compound	symmetry	functional	reflectance dip wavelength [nm]
Y4LaAl	F-43m	ML-r2SCAN	614